Estimates, from a fitted model

# ML-estimated shear modulus μ [GPa]
MnIrF6 16.1
Sr0.2Ca0.8Fe2As2 29.8
Bi0.98As0.02 12.3
Ti3Si0.28Ge0.72C2 133
LaZr4Ga [#191] 32.9
Sc2.82Hg0.02O4 88
BaSm2Al2O7 99
BaLa3LiMnO8 64